Formula & Space group & Theory & Remark & Result \\
\hline
triclinic Ga4In3Sn2 & #2 & ML-r²SCAN & - & single-crystal elastic constant C33 67 GPa \\
tetragonal Na2TaPN4 & #82 & ML-r²SCAN shifted to the HSE06 gap & - & direct-transition absorption onset at α = 1 × 10⁴ cm⁻¹ 4.6 eV \\
Fe(110) on Ti2N(110) (anti-rutile structure) & - & ML-r²SCAN+rVV10 & this method failed a lab check & equilibrium contact angle 76 deg \\
monoclinic HfO(SO4) & #15 & ML-r²SCAN & - & single-crystal elastic constant C11 132 GPa \\
monoclinic Mn2ZnCd3Te4 & #15 & ML-r²SCAN shifted to the HSE06 gap & - & ideal solar cell efficiency η (thickness L = 0.5 μm, direct absorption) 24 % \\
Ba2S3 & Cmc21 & ML-HSEsol & - & estimated E_gap with SO coupling 2.7 eV \\
orthorhombic BaGa & #63 & ML-r²SCAN & - & width of the hyperbolic region 0.00 eV \\
Lu6MgGe2S14 & P3 & ML-r²SCAN & - & CB1–CB2 separation 0.2 eV \\